# Learned estimates of DFT results for known or invented materials (not calculations)

Si2B2O7 [C2/m], (11-1) surface / ML-DFT-r2SCAN / ionization potential 8.14 eV
ScTlSiSeS3 [P212121], (102) surface / ML-r2SCAN+rVV10 / ionization potential 5.71 eV
BOF [Pnma], (011) surface / ML-DFT-r2SCAN / ionization potential 9.64 eV
Na6Zn3Se4S2O24 [P4212], (001) surface / ML-r2SCAN+U+rVV10 / ionization potential 6.62 eV
CeCaN2 [I41/amd], (114) surface / ML-DFT-r2SCAN / ionization potential 3.20 eV
Rb2PbGeCl6 [P1], (010) surface / ML-r2SCAN+rVV10 / ionization potential 5.73 eV
Bi2NbCaCl3O5 [P-1], (11-1) surface / ML-DFT-r2SCAN / ionization potential 6.94 eV
Ga2AsPO8 [P-4], (001) surface / ML-r2SCAN+rVV10 / ionization potential 8.26 eV
ordered VTe0.5Se0.5 [R-3m], (10-14) surface / ML-r2SCAN+rVV10 / ionization potential 4.17 eV
GaAlAs2 [P-4m2], (112) surface / ML-DFT-r2SCAN / ionization potential 5.42 eV
Ta3BiO9 [P21/m], (10-2) surface / ML-DFT-r2SCAN / ionization potential 6.88 eV
Nb4Mg5O15 [P-3m1], (0001) surface / ML-DFT-r2SCAN / ionization potential 7.63 eV
Ge12H10S5 [P21/c], (001) surface / ML-DFT-r2SCAN / ionization potential 5.49 eV
Ga4C3 [I213], (110) surface / ML-DFT-r2SCAN / ionization potential 4.43 eV
MgSi7C7 [P3m1], (11-20) surface / ML-DFT-r2SCAN / ionization potential 5.15 eV
PtIr2TiBr14 [C2/c], (31-1) surface / ML-r2SCAN+rVV10 / ionization potential 6.49 eV